Values estimated by a neural network for possibly hypothetical materials

| Crystal | Space group | System | Functional | Remark | Result |
|---|---|---|---|---|---|
| Pt3Co/ZrO2 | - | - | ML-DFT (r2SCAN) | a learned potential made the glass | unrelaxed W_ad 1.6 J/m² |
| silicon disulfide (SiS2) | Ibam, no. 72 | (1 1 0) slab | ML-r2SCAN+rVV10 | - | ionization energy 6.5 eV |
| amorphous tin gallium silicon oxide (Ga/(Sn+Ga+Si) = 0.3, Si/(Sn+Ga+Si) = 0.11) | - | - | ML-DFT (r2SCAN) | a learned potential made the glass | static dielectric constant ε_0 13 |
| NiCrTeO6 | P-31c, no. 163 | - | ML-r2SCAN+U | - | Drude plasma energy ħΩ_p 0.8 eV |
| GaSb0.9375As0.0625–AlSb0.8125As0.1875 heterointerface (substrate: In0.5Ga0.5P(001)) | - | - | ML-HSE06+SOC | this method failed a lab check | barrier height for electrons going from GaAs0.0625Sb0.9375 to AlAs0.1875Sb0.8125 -0.2 eV |
| ScAgSe | F-43m | (331) surface | ML-DFT (r2SCAN) | - | ionization energy 4.2 eV |
| amorphous In66Te23Al9Zn2 oxide | - | - | ML-r2SCAN+rVV10 | a learned potential made the glass | formation energy -1.8 eV/atom |
| CaRbAlF6 | P-31c, no. 163 | - | ML-DFT (r2SCAN) | - | high-frequency dielectric constant 1.9 |
| C12H36GaI3O6S6 | R-3, no. 148 | - | ML-r2SCAN+rVV10 | - | m_h 15 m_e |
| GaSbO3 | P1 | - | ML-hybrid DFT (HSE06) | - | formation energy -1.6 eV/atom |
| MoSnIrO6 | P42nm, no. 102 | for T = 300 K | ML-r2SCAN+U | - | isotopically pure lattice thermal conductivity 27 W/m-K |
| Nb12C7 | P31m, no. 157 | - | ML-DFT (r2SCAN) | - | shear modulus of elasticity 122 GPa |
| amorphous silicon magnesium oxide (Si0.89Mg0.11O1.89) | - | - | ML-r2SCAN+rVV10 | a learned potential made the glass | Young's modulus (Y) 71 GPa |
| AgNb3Se6 | P63/mcm, no. 193 | - | ML-DFT (r2SCAN) | - | predicted energy band gap 0.0 eV |
| Bi2O2S(110) grown on tetragonal HfO2(001) | - | - | ML-r2SCAN+rVV10 with HSE06 band edges | - | barrier height for holes going from Bi2O2S to HfO2 2.8 eV |
| interface between BeCu and CdZnTe2(001) | - | - | ML-r2SCAN with HSE06 band edges | this method failed a lab check | electron barrier height 0.7 eV |